Estimates, from a fitted model

Columns: ML-estimated elastic constant C12 [GPa]; ML-estimated thermal conductivity k [W/(m K)]; ML-estimated fusion temperature [K]; ML-estimated Debye temperature [kelvin]
Cr₀.₉₈Fe₀.₀₂VO₄ 80, 6.6, 1701, 543
Ho₃Ru₃NiGe₂ 90, 9, 1779, 290